These calculated values have been blurred a little, so none is exact.

Note that the approximate HSE06 transition level ε(0/-) measured from the VBM for a defect pair of a zirconium atom occupying a hafnium lattice site and a tantalum atom occupying a hafnium lattice site in monoclinic HfO₂ is 5.0 eV.
According to approximate PBE0, the transition level ε(2+/+) measured from the VBM for a defect pair of a hafnium atom occupying a lanthanum lattice site and an aluminum atom occupying a lanthanum lattice site in hexagonal La₂O₃ (P3̄m1, #164) (remark: the host may rearrange around Al_La–Hf_La(+2)) equals about 0.8 eV.
Entry for a defect pair of the tungsten vacancy and a chlorine atom occupying a selenium lattice site in 2H-WSe₂ (P6₃/mmc, #194) (remark: Cl_Se–v_W(-3) may not be converged; at or just beyond a band edge in HSE06): approximate HSE06 transition level ε(2-/3-) measured from the VBM = 1.4 eV.
When a defect pair of the zirconium vacancy and a tantalum atom occupying a zirconium lattice site in monoclinic ZrO₂ (remark: the host may rearrange around Ta_Zr–v_Zr(+1); the host may rearrange around Ta_Zr–v_Zr(0)) is treated with approximate PBE0, the transition level ε(+/0) measured from the VBM is 1.64 eV.
For a system consisting of a defect pair of the silicon vacancy and a sulfur atom occupying an oxygen lattice site in alpha-quartz SiO₂ (P3₂21, #154), the approximate HSE06 transition level ε(2+/0) measured from the VBM is 4.1 eV.
Going by approximate r2SCAN, the transition level ε(0/-) measured from the VBM for N on O's site next to Sr on Hf's site in HfO2 (Pca21) should be about 1.10 eV.
The transition level ε(3+/2+) measured from the VBM obtained with approximate r2SCAN for a defect pair of the carbon vacancy and a phosphorus atom occupying a silicon lattice site in 4H-SiC is 0.65 eV.
We report the approximate HSE06 transition level ε(-/3-) measured from the VBM for Al on Si's site next to C on O's site in α-quartz SiO2 (P3221) (remark: Al_Si–C_O(-1) is lower with its parts further apart; Al_Si–C_O(-3) has rearranged away from the named sites; Al_Si–C_O(-3) may not be converged) as about 5.61 eV.
Our approximate HSE06 estimate of the transition level ε(3+/2+) measured from the VBM for a defect pair of the nitrogen vacancy and a carbon atom occupying a nitrogen lattice site in wurtzite AlN (P6₃mc, #186) is 0.24 eV.
The approximate HSE06 number for the transition level ε(3-/6-) measured from the VBM of N on O's site next to Si on Hf's site in HfO2 (Pca21) (remark: some electrons of N_O–Si_Hf(-3) may be the host's own; N_O–Si_Hf(-6) may not be converged; some electrons of N_O–Si_Hf(-6) may be the host's own) is about 5.61 eV.
Note on a defect pair of the oxygen vacancy and a hafnium atom occupying an yttrium lattice site in bixbyite Y₂O₃: transition level ε(0/-) measured from the VBM with approximate r2SCAN is 4.0 eV.
We consider O on N's site next to a vacancy of N in β-Si3N4 (P63/m) (remark: O_N–v_N(+4) may not be converged; at or just beyond a band edge in HSE06), for which the approximate r2SCAN transition level ε(4+/2+) measured from the VBM is about -0.67 eV.
For the transition level ε(2+/+) measured from the VBM of a defect pair of an oxygen atom occupying a nitrogen lattice site and a carbon atom occupying a boron lattice site in cubic BN, approximate r2SCAN yields 1.0 eV.
Turning to a defect pair of a hydrogen interstitial and a tantalum atom occupying a hafnium lattice site in baddeleyite-type HfO₂, the approximate PBE0 transition level ε(0/-) measured from the VBM amounts to 5.63 eV.
The approximate r2SCAN transition level ε(2+/+) measured from the VBM for As on Ge's site next to As on Ge's site in diamond-cubic Ge (Fd-3m) is -0.27 eV.
This section concerns a defect pair of a zirconium atom occupying a silicon lattice site and a carbon atom occupying an oxygen lattice site in α-quartz SiO₂ (remark: C_O–Zr_Si(+4) has rearranged away from the named sites; C_O–Zr_Si(+4) may not be converged; C_O–Zr_Si(+3) has rearranged away from the named sites; C_O–Zr_Si(+3) may not be converged; the host may rearrange around C_O–Zr_Si(+4); a lower state of C_O–Zr_Si(+4) may be missing), whose transition level ε(4+/3+) measured from the VBM in approximate HSE06 is 0.71 eV.
